Values estimated by a neural network for materials that may not exist.

Q: What does ML-r2SCAN+U give for As₂O₇SrV in C2?
A: The hole mass is 25.6 m_e.

Task: estimate the ML-r2SCAN meta-GGA result for Cs2LiNp3O12 in R-3m.
Answer: hole mass 4.8 m_e

Task: estimate the ML-r2SCAN, averaged at 300 K, over all directions result for ordered CaGeSe₀.₅Te₁.₅ in Pm.
Answer: mean hole mass 0.40 mₑ

Q: What does ML-r2SCAN+rVV10 give for Mg₂SSe₂Zn in Cc?
A: The hole mass is 1.17 m_e.

Q: What does ML-r2SCAN meta-GGA give for NdO₃Rh in Cmcm?
A: The hole mass is 2.67 m_e.

Task: estimate the ML-r2SCAN+rVV10 result for IrS₃Sc in P2₁/m.
Answer: hole mass 0.97 m_e

Task: estimate the ML-r2SCAN+U result for KLiMnO₂ in C2/m.
Answer: hole mass 10.1 m_e

Q: What does ML-r2SCAN+rVV10 give for AgBr₄CsCu₂ in C2/m?
A: The hole mass is 2.84 m_e.

Task: estimate the ML-r2SCAN+rVV10 result for C₁₅H₁₀ClFO₃S in P1̄.
Answer: hole mass 9.6 m_e

Q: What does ML-r2SCAN+rVV10 give for Na₅SbSe₈W in I4̄m2?
A: The hole mass is 1.57 m_e.

Task: estimate the ML-r2SCAN+rVV10 result for Ba₂InLuSe₅ in Cmc2₁.
Answer: hole mass 1.03 m_e

Task: estimate the ML-r2SCAN+rVV10 result for ordered CaMg₀.₈₇₅Zn₀.₁₂₅S₂ in Fd3̄m.
Answer: hole mass 1.17 m_e

Q: What does ML-HSE06 with spin-orbit coupling where it matters, averaged at 300 K, over all directions give for Y4As2Se3 in P-3m1?
A: The mean hole mass in HSE06 is 0.57 mₑ.

Task: estimate the ML-HSE06 with spin-orbit coupling where it matters, averaged at 300 K, over all directions result for ordered Mg₀.₅Cd₀.₅S in I4̄2d.
Answer: mean hole mass in HSE06 1.28 mₑ

Task: estimate the ML-r2SCAN+rVV10 result for Ga4H4MgAs2O4Re in P21/c.
Answer: hole mass 1.98 m_e

Task: estimate the ML-r2SCAN+rVV10 result for As₂FrMg₄N in P4/mmm.
Answer: hole mass 0.89 m_e

Q: What does ML-r2SCAN+rVV10 give for C15H12O2 in P21?
A: The hole mass is 8.2 m_e.

Task: estimate the ML-r2SCAN meta-GGA result for bismuthyl nitrate (BiO(NO₃)) in Cmme.
Answer: hole mass 2.05 m_e

Task: estimate the ML-HSE06 with spin-orbit coupling where it matters, averaged at 300 K, over all directions result for Cd₄Ni₂SiTe₈Th₂ in P1 (carriers: holes).
Answer: mean hole mass in HSE06 0.71 mₑ

Q: What does ML-r2SCAN+U give for MgMnO2 in Pmmn?
A: The hole mass is 2.96 m_e.

Q: What does ML-r2SCAN+rVV10 give for Rb2Ba4O5 in P-3m1?
A: The hole mass is 2.16 m_e.

Task: estimate the ML-r2SCAN meta-GGA result for Ca₂Mo₂O₁₅PdS₂ in R3̄.
Answer: hole mass 13.3 m_e

Task: estimate the ML-r2SCAN meta-GGA result for HfZr4TiIn2N10 in P-3m1.
Answer: hole mass 0.79 m_e

Task: estimate the ML-r2SCAN meta-GGA result for BiInKNa₃O₅ in P2₁/m.
Answer: hole mass 2.86 m_e